YTi2AlGa6Ni8 (Ima2)
functional: ML-r²SCAN
density: 7.47 g/cm³

Sr3RuGa3Sn2 (P-62m)
functional: ML-r²SCAN
permittivity at 633 nm (ε1): 0.1

CuZn2MnSe4 (I-42m)
functional: ML-r²SCAN
elastic constant (C44): 26.7 GPa

Sc5S2 (C2/c)
functional: ML-r²SCAN
width of hyperbolic range: 0.000 eV

double perovskite NaBa2ReO6
functional: ML-r2SCAN+rVV10
hole density of states mass: 10.7 m_e

SrMnNi2F8 (Cmmm)
functional: ML-r2SCAN shifted to the HSE06 gap
Abbe number: 65

ScIn28Te9As23 (F-43m)
functional: ML-r2SCAN+rVV10 and r2SCAN
mean longitudinal polar phonon: 24.3 meV

Ca6La2CuSn28Mo3 (P3m1)
functional: ML-r²SCAN
mean interband ε2 from 800 to 2500 nm: 59.5

TiMn2Si2 (I4/mmm)
functional: ML-r²SCAN
least unscreened plasma energy over polarisations: 3.63 eV

LiErTe2 (R-3m)
functional: ML-r2SCAN shifted to the HSE06 gap
refractive index at long wavelengths: 2.72

CsMgBe3F9 (P-6c2)
functional: ML-r²SCAN
electron mass (along c): 0.58 m_e

Pd3Pt4Zn2 (C2/m)
functional: ML-r²SCAN
width of hyperbolic range: 0.000 eV